Rough figures, taken from calculations and perturbed at random

Q: What does approximate HSE06 give for the nearest-neighbour pair of the H_i defect and the H interstitial in zinc-blende ZnSe (F-43m)?
A: The depth of the +2/0 level below the CBM is 2.78 eV.

Task: estimate the approximate HSE06 result for the C_N-Mg_B complex in h-BN (P63/mmc).
Answer: distance of the +1/0 level below the conduction band 4.52 eV